Properties predicted by machine learning for real and hypothetical materials:

CuGa<sub>3</sub>La<sub>2</sub>Se<sub>3</sub>Si<sub>5</sub> in Im-3m, no. 229 / ML-DFT-r2SCAN / enthalpy of formation: -0.62 eV atom⁻¹